crystal  space group  method  result
LiBS2  R-3c  ML-r²SCAN  energy separation ΔE to the next valence band 0.080 eV
Ti12Al3GaRe8  P3m1  ML-r²SCAN  optical absorption per unit volume of a small spherical particle in water between 400 and 700 nm 9.2 μm²/μm³
La3Co2Ga  Im-3m  ML-r²SCAN  volume dependence of the magnetic moment, ∂ln m/∂ln V 1.59
RuAl(100) [Pm-3m] on top of ErMg(110) [Pm-3m], fit 3  -  ML-r2SCAN+rVV10  Φ(RuAl) − Φ(ErMg) 0.66 eV
Y3Se5  P4/mmm  ML-r²SCAN  V/N 25.0 Å3/atom
GaNbO4  I4_1md  ML-r2SCAN shifted to the HSE06 gap  refractive index n (λ → ∞) 2.19
Sr12Ir3Pt9Au4  R3m  ML-r2SCAN+rVV10  DOS(EF) 0.331 per eV per atom
Ti3Nb9Al2Rh2  P3m1  ML-r²SCAN  bulk modulus B 174 GPa